Machine-learning estimates, not calculations

Crystal; Symmetry; System; Theory; Result
hafnon (HfSiO₄); -; S_O–Sc_Hf; estimated hybrid DFT (HSE06); E_bind ((S_O-Sc_Hf) (q = +1) from S_O (q = +2) + Sc_Hf (q = -1), positive means attraction) 1.24 eV
β-Si₃N₄; -; Be_Si–V_N; surrogate hybrid DFT (HSE06); E_bind (neutral pair from neutral constituents, positive means attraction) 4.9 eV
zinc-blende SiGe; F-43m; B on Si's site next to N on Si's site, an ordered alloy; ML-hybrid DFT (HSE06); E_bind ((B_Si-N_Si) (q = -1) from B_Si (q = -1) + N_Si (q = 0), positive means attraction) 0.05 eV
diamond cubic Si; Fd-3m; interstitial Cu next to interstitial Fe; surrogate hybrid DFT (HSE06); E_bind ((Cuᵢ-Feᵢ) (q = +1) from Cuᵢ (q = +1) + Feᵢ (q = 0), positive means attraction) 0.31 eV
HfZrO₄; Pc; W_Hf–Liᵢ, ordered alloy structure; surrogate hybrid DFT (HSE06); E_bind (neutral pair from neutral constituents, positive means attraction) 0.96 eV
CaF2; Fm-3m; Sb on Ca's site next to interstitial K; ML-hybrid DFT (HSE06); E_bind ((Sb_Ca-Kᵢ) (q = +2) from Sb_Ca (q = +1) + Kᵢ (q = +1), positive means attraction) -0.21 eV
alpha-Al₂O₃; -; Re_Al–Se_O; surrogate hybrid DFT (HSE06); E_bind (Fermi level at the conduction band minimum, positive means attraction) 0.97 eV
bixbyite In2O3; Ia-3; La on In's site next to Ti on In's site; ML-predicted hybrid DFT (HSE06); E_bind ((La_In-Ti_In) (q = +1) from La_In (q = 0) + Ti_In (q = +1), positive means attraction) 0.18 eV